Values estimated by a neural network (not calculations).

Formula	Space group	Method	Predicted band-gap energy [eV]
Pb₂MnGe₂O₇F	No. 100	ML-HSE06	3.27
Cu₂InTe₃ (copper indium telluride)	No. 44	ML-HSE06	0.00
rock salt GdS	-	ML-HSE06	0.00
RbNbOBr₂Cl₂	No. 5	ML-PBE0	3.82